Surrogate-model predictions

We ran ML-estimated HSE06 on a complex of aluminum on the hafnium site and an iron interstitial defect in monoclinic HfO2 (space group P2_1/c) and found that its binding energy Eb ((Al_Hf-Fe_i)^•• from Al_Hf′ + Fe_i^•••, energy released on pairing) is 1.91 eV. When a complex of zirconium on the gallium site and a manganese interstitial defect in beta-Ga2O3 (space group C2/m) is calculated with ML-HSE06, the binding energy Eb ((Zr_Ga-Mn_i)^••• from Zr_Ga^• + Mn_i^••, energy released on pairing) is -0.87 eV. When interstitial N next to interstitial Na in wurtzite GaN (space group P63mc) is calculated with ML-predicted HSE06, the binding energy Eb (Fermi level in the middle of the gap, energy released on pairing) is 0.04 eV. When a complex of a cobalt interstitial defect and an oxygen self-interstitial in alpha-Al2O3 (space group R-3c) is calculated with ML-predicted HSE06, the binding energy Eb ((Co_i-O_i)^× from Co_i^• + O_i′, energy released on pairing) is 2.07 eV.